Surrogate-model predictions

At the ML-predicted HSE06 level, a nearest-neighbor pair of Mn substituting for Hf and a La atom occupying a Hf site in monoclinic HfO2 in P21/c (remark: shallow levels aren't counted) shows an energy of the -1/-2 transition above the valence band top of 2.05 eV.